ML estimates for real and hypothetical materials

With ML-r²SCAN+rVV10, we obtain for the (10-11) surface of Al2Ga4S9 (R-3c) an ionization energy of 6.4 eV.

With ML-DFT (r2SCAN), we obtain for AuInGeS3(421) surface (C2) an ionization energy of 5.9 eV.